ZnBe$_2$Se$_3$(11-21) surface (space group P6$_3$mc, hexagonal) / ML-r2SCAN / surface formation energy 0.50 J/m²
Zr$_7$N(20-23) surface (space group P6$_3$/mmc, hexagonal) / ML-r2SCAN / surface formation energy 1.89 J/m²
SrLa7Al8Ag3O30 (space group P-6m2), (11-20) surface / ML-r2SCAN / surface formation energy 1.32 J/m²
K$_4$Y$_4$MnCu$_3$Se$_{12}$(01-12) surface (space group R-3m, rhombohedral) / ML-r2SCAN+rVV10 / surface formation energy 0.52 J/m²
Sr$_6$IrPt(111) surface (space group Amm2, orthorhombic) / ML-r2SCAN / surface formation energy 0.42 J/m²
Eu$_2$OsH$_6$(311) surface (space group Fm-3m, cubic) / ML-r2SCAN / surface formation energy 0.76 J/m²
NiRhSi$_2$(010) surface (space group Pmn2$_1$, orthorhombic) / ML-r2SCAN / surface formation energy 1.97 J/m²
Sc$_4$C$_2$SI(01-18) surface (space group R-3m, rhombohedral) / ML-r2SCAN+D4 / surface formation energy 0.79 J/m²